compound & functional & remark & formation energy [eV/atom] \\
\hline
Hf79N21 glass (at.%) & ML-r2SCAN & a learned potential made the glass & -0.61 \\